Estimates from a network trained on simulations for materials that may not exist (not calculations)

[ML-r2SCAN+rVV10] film of CsCl-type PrHg(100) on rock-salt NaI(100) (remark: this method failed a lab check): work of separation = 0.53 J/m^2
[ML-r2SCAN+rVV10] film of monoclinic Ca₃V₂O₈(100) on orthorhombic GeSe(100) (remark: this method failed a lab check): work of separation = 0.46 J/m^2
[ML-r2SCAN+rVV10] film of monoclinic HfTe₃(001) on tetragonal SmSF(001), coincidence cell 2 (remark: this method failed a lab check): work of separation = 0.31 J/m^2
[ML-r2SCAN+rVV10] film of tetragonal Ti₅Se₄(110) on tetragonal TiAlN₂(001) [rock salt (100)] (remark: this method failed a lab check): work of separation = 1.45 J/m^2
[ML-r2SCAN+rVV10] film of monoclinic PbTi₃O₇(100) on trigonal SiO₂(01-11) (remark: this method failed a lab check): work of separation = 1.42 J/m^2
[ML-r2SCAN+rVV10] Fm-3m Au(111) on P63/mmc NiAs(10-11) (remark: this method failed a lab check): work of separation = 2.12 J/m^2
[ML-r2SCAN+rVV10] film of cubic ThN(111) on cubic Si(110), coincidence cell 2 (remark: this method failed a lab check): work of separation = 3.23 J/m^2
[ML-r2SCAN+rVV10] film of rhombohedral GeSb₂Te₄(0001) on wurtz-stannite Cu₂CdSiS₄(010) (remark: this method failed a lab check): work of separation = 0.32 J/m^2
[ML-r2SCAN+rVV10] film of fcc Pt(100) on tetragonal Ag₂BaGeS₄(001) (remark: this method failed a lab check): work of separation = 1.94 J/m^2
[ML-r2SCAN+rVV10] film of bcc Ta(110) on cubic PbSe(100) (remark: this method failed a lab check): work of separation = 2.53 J/m^2
[ML-r2SCAN+rVV10] film of rhombohedral PtTe(0001) on orthorhombic K₂PtS₂(001) (remark: this method failed a lab check): work of separation = 0.46 J/m^2
[ML-r2SCAN+rVV10] film of CaCu5-type YCo₅(11-21) on fcc Rh(100), coincidence cell 3 (remark: this method failed a lab check): work of separation = 4.98 J/m^2
[ML-r2SCAN+rVV10] film of rock-salt InTe(110) on tetragonal Cu₂WS₄(001) (remark: this method failed a lab check): work of separation = 0.27 J/m^2
[ML-r2SCAN+rVV10] film of trigonal SnS₂(0001) on rhombohedral Bi(01-15) (remark: this method failed a lab check): work of separation = 0.33 J/m^2
[ML-r2SCAN+rVV10] Fm-3m SnTe(100) on P3121 GeO2(10-11) (remark: this method failed a lab check): work of separation = 1.06 J/m^2
[ML-r2SCAN+rVV10] film of cubic ZrB₁₂(100) on δ-NbN(100) (remark: this method failed a lab check): work of separation = 2.92 J/m^2